These calculated values have been blurred a little, so none is exact

HfZrO4 in Pc, strontium at a hafnium site next to titanium substituting for hafnium, an ordered alloy; approximate HSE06; -3/-4 level below the conduction band minimum: 0.64 eV
monoclinic HfO2, W_Hf substitutional defect next to the C_O substitutional defect; approximate HSE06 (remark: C_O–W_Hf(+5) has rearranged away from the named sites; the host may rearrange around C_O–W_Hf(+4); C_O–W_Hf can rearrange into a lower defect); transition level below conduction band (+5/+4): 3.36 eV
m-ZrO2, 1NN complex of an empty O lattice site with one Ga atom in place of a host Zr atom; approximate HSE06; -1/-2 level below the conduction band minimum: 0.21 eV
4H-SiC, Cl_C-Mg_Si complex; approximate HSE06 (remark: at or just beyond a band edge in HSE06); ε(+2/+1) measured down from the conduction band edge: 3.31 eV